Machine-learning estimates, not calculations

HfO<sub>2</sub> (Pca2<sub>1</sub>, #29), Fe<sub>Hf</sub>–Sr<sub>Hf</sub> complex by surrogate HSE06 => complex binding energy (Fe<sub>Hf</sub><sup>0</sup> + Sr<sub>Hf</sub><sup>0</sup> → (Fe<sub>Hf</sub>–Sr<sub>Hf</sub>)<sup>0</sup>, energy cost of separating the pair) 0.83 eV
3C-SiC (F-43m, #216), diffusion of Si-site Bi via Si vacancies, q = +3 by surrogate HSE06 => migration barrier 7.39 eV
HfZrO<sub>4</sub> (Pc, #7), Lu<sub>Hf</sub>–Sr<sub>Hf</sub> complex, ordered mixed crystal by ML-HSE06 (remark: shallow levels aren't counted) => (+/0) CTL above the VBM 0.67 eV
alpha-Al<sub>2</sub>O<sub>3</sub>, Ca<sub>Al</sub>–I<sub>O</sub> complex by ML-predicted HSE06 => complex binding energy (E<sub>F</sub> at the VBM, energy cost of separating the pair) 1.74 eV
α-quartz SiO2 (P3221), K on Si's site next to Sn on Si's site by estimated HSE06 => complex binding energy (K<sub>Si</sub><sup>3-</sup> + Sn<sub>Si</sub><sup>0</sup> → (K<sub>Si</sub>–Sn<sub>Si</sub>)<sup>3-</sup>, energy cost of separating the pair) 0.12 eV
wurtzite GaN (P6<sub>3</sub>mc, #186), C<sub>Ga</sub>–Mo<sub>Ga</sub> complex by ML-HSE06 => complex binding energy (neutral defects, energy cost of separating the pair) 0.87 eV
rutile GeO<sub>2</sub> (P4<sub>2</sub>/mnm, #136), Mg<sub>Ge</sub>–Si<sub>Ge</sub> complex by ML-HSE06 => complex binding energy (neutral defects, energy cost of separating the pair) 0.39 eV